README: all listed values are machine-learned estimates of what the stated method would give and should not be cited as calculations or measurements. Some random noise has been added.

The pairing energy (isolated neutral defects minus neutral pair, positive if bound) that estimated HSE06 assigns to the 1NN complex of a single Sc atom replacing Ga with Ag at a site normally held by Ga in GaSb is 0.2 eV.
We report the estimated r2SCAN solute segregation energy (energy with the dopant at its preferred interface site less that with it in the semiconductor) for TiSe on Si(001) with interstitial W at the interface (remark: an idealized interface) as -1.9 eV.
Modelling an interstitial Hf atom at the buried interface of amorphous Tb2O3-covered Si(001) (remark: an idealized interface; a learned potential made the glass) with estimated r2SCAN, one finds that the best-site segregation energy (interface minus semiconductor interior) is -5.3 eV.
With exchange and correlation described by estimated r2SCAN+rVV10, the relaxed work of separation (cost per unit area of detaching the film, with the impurity on the more favourable face) for NiGe(210) (MnP structure) coated with Cr(110), with a sheet density of 1.1e15 H atoms per cm² at the boundary (remark: this method has passed no lab check, and failed one on pairs that react) is 1.87 J/m2.
The estimated HSE06 value of the trapping energy (energy released when the neutral cluster binds one more neutral interstitial) for a single SnV defect in Si (Fd-3m) with an extra Pd atom between lattice sites attached is 3.2 eV.
